Approximate values from a learned model for possibly hypothetical materials (not calculations).

ML-r²SCAN+U+rVV10 run on KCoCl3 (space group P63/mmc) finished: vibrational Helmholtz energy A_vib at 50 K = 26.2 meV atom⁻¹